Estimates, from a fitted model

For each compound: ML-estimated specific electrical resistance [μΩ·cm]; ML-estimated rigidity modulus [gigapascals]
intermetallic Zn₃Bi₂ | 414, 15.1
LuPAu | 82, 48.0
Ti2ReAs2 | 192, 80
ErPtP | 77, 55
NbSiN | 51, 164
intermetallic YCo₂Ni | 59, 42.9
Au2Bi0.019Pb0.932 (Fd-3m) | 40.5, 21.4
intermetallic V₂Sc (I4/mcm, tetragonal) | 84, 26.2
Zn₄N (zinc nitride) | 45.0, 38.0
BaCr₂Si₂ (barium chromium silicide) (I4/mmm, tetragonal) | 201, 43.5
intermetallic Ta₀.₈Mo₀.₂ (Im3̄m, cubic) | 19.7, 77
TiGeIr | 270, 82